Task: estimate the ML-r²SCAN+rVV10 result for Ag3Sr2PaSe6 in #15.
Answer: energy of formation -1.28 eV per atom

Q: What does ML-r²SCAN+rVV10 give for Na12AlInAs6 in #164?
A: The predicted band gap is 0.83 eV.

Q: What does ML-r2SCAN meta-GGA give for a (110) slab of MnAuMg2 in #225?
A: The surface energy is 1.06 J/m².

Task: estimate the ML-HSE06 + spin-orbit coupling result for In0.4375Ga0.5625P/Al0.6875Ga0.3125As0.5625P0.4375 on AlAs0.36P0.64(001) (remark: this method failed a lab check).
Answer: electron barrier from the first layer into the second -0.18 eV